Surrogate-model predictions

ML-estimated HSE06 gives interstitial Zr (Zr$_{i}$) diffusion in BAs (F$\bar{4}$3m, no. 216) (zinc-blende, q = 0) a migration barrier of 2.72 eV.